Al11 Si4 in P-1
functional: ML-r2SCAN
interband ε2 averaged over 800–2500 nm: 92

S4 Te3 Tl1 V4 in C2
functional: ML-r2SCAN
polaron binding energy E_pol (electron): 28 meV

As2 Ga1 La4 Sb1 in C2
functional: ML-r²SCAN+rVV10
Im ε_inter at ħω = 1 eV: 14

Co1 Hg4 O10 Ti2 in Cmce
functional: ML-r²SCAN+U shifted to the HSE06 gap
long-wavelength birefringence: 0.17

Au8 Ga4 Hg3 Mg9 in P-1
functional: ML-r2SCAN
TD: 184 K

Sr10Be5Te3Se2O30 in P21/c
functional: ML-r2SCAN
phonon contribution to the Helmholtz free energy (T = 600 K): -46 meV per atom

Mo2Si4O7(AsO4)4 in P-1
functional: ML-r²SCAN+U
zero-point vibrational energy: 89 meV per atom

Ca1 Mo1 Nb2 in P4/mmm
functional: ML-r2SCAN
Poisson ratio: 0.29

C4 Mn3 O12 Sr1 in R32
functional: ML-r²SCAN+U
electron DOS effective mass: 3 m_e

NdTaO3 in Pnma
functional: ML-r²SCAN+U and HSE06
intensity of the strongest IR band: 751 km/mol

Cl1 K1 in Fm-3m
functional: ML-rev-vdW-DF2
predicted Eg^dir: 5.2 eV

Al2 H4 O9 Zr2 in P1
functional: ML-r²SCAN+rVV10
Debye temperature from the mean phonon frequency: 1374 K

O8 Ru1 Sr4 V1 in Cmmm
functional: ML-r2SCAN
fractional change in magnetic moment per fractional change in volume: 0.3

Ge1 Mg1 O12 P3 V1 in Cc
functional: ML-r²SCAN+U
hole DOS effective mass: 10 m_e

Tm4SiAsSe2 in P2/m
functional: ML-r2SCAN
optical dielectric constant (imaginary part, 633 nm): 8

Rb2GeO2S in C2/c
functional: ML-r²SCAN+rVV10
stiffness coefficient c12: 19 GPa

Fe1 Ge1 Pt12 Zn2 in P4/mmm
functional: ML-r2SCAN
lowest plasma frequency ωp: 3.6 eV

Co1 Mg1 Pd1 in Imma
functional: ML-r2SCAN
shear wave velocity: 2.7 km s⁻¹

Pd1 Pt4 Ti3 in P4/mmm
functional: ML-r2SCAN
net magnetic moment μ: 0.00 μ_B/atom

Cs2 Na2 Ne1 Po2 in P21/m
functional: ML-r²SCAN+rVV10
E(VB) − E(VB−1): 0.00 eV

Al28 Fe8 Os8 Ti3 in P2
functional: ML-r2SCAN
maximum local moment m_max: 2.1 μB

Er3 H3 O10 Si2 in P-1
functional: ML-r2SCAN
remark: 4f levels left out
predicted band gap volume deformation potential: -5.3 eV

N11 Nd3 Si6 in P4bm
functional: ML-r2SCAN
electron DOS effective mass: 2.3 m_e